Predictions of a model fitted to DFT for real and hypothetical materials (not first-principles results)

MgMn$_3$Cr$_2$As$_6$O$_{24}$ in P1 by ML-r2SCAN+U -> predicted smallest direct gap 0.91 eV
Pt$_2$CdSrSi$_2$O$_{10}$ in P2$_1$ by ML-r²SCAN -> predicted smallest direct gap 1.59 eV
Cu$_2$Ca$_4$BaN$_4$ in P4/ncc by ML-r²SCAN -> predicted smallest direct gap 0.51 eV
RuOI$_2$ in Immm by ML-r2SCAN+rVV10 -> predicted smallest direct gap 0.53 eV
CaCs$_4$O$_4$ in C2/m by ML-HSE06 -> predicted smallest direct gap 3.17 eV
PtZn$_3$Mg$_8$S$_{12}$ in P1 by ML-HSE06 -> predicted smallest direct gap 1.93 eV
MgPHF$_6$ in Immm by ML-HSE06 -> predicted smallest direct gap 8.85 eV
BiFe2I3 in C2/m by ML-r2SCAN+rVV10 -> predicted smallest direct gap 0.71 eV
AlNa$_3$K$_3$Sb$_3$ in Pmmn by ML-r2SCAN+rVV10 -> predicted smallest direct gap 1.19 eV
Li2CdSiTe2S2 in C2/c by ML-HSE06 -> predicted smallest direct gap 2.71 eV
Pt$_2$FeTi$_2$S$_2$O$_{15}$ in P4/m by ML-HSE06 -> predicted smallest direct gap 2.08 eV
C12H14AgN7O3 in P-1 by ML-HSE06 -> predicted smallest direct gap 3.80 eV
Ta$_2$SrO$_4$ in I4$_1$/amd by ML-r2SCAN+U -> predicted smallest direct gap 1.50 eV
SnMgK$_2$Se$_4$ in I-42m by ML-r2SCAN+rVV10 -> predicted smallest direct gap 2.46 eV
In$_2$Nb$_3$MgP$_2$O$_{14}$ in P2$_1$/c by ML-r2SCAN+U -> predicted smallest direct gap 0.99 eV
BiSrTl$_3$Te$_4$ in Cm by ML-r2SCAN+rVV10 -> predicted smallest direct gap 1.00 eV